Calculated results with some random noise added

approximate HSE06 predicts that the carbon-nitrogen pair (C_O–N_O) in monoclinic hafnium oxide (P21/c, no. 14) (remark: a level of C_O–N_O may be missing) has a pairing energy (energy released on pairing) for C_O^{••} + N_O′ → (C_O-N_O)^{•} of 1.99 eV.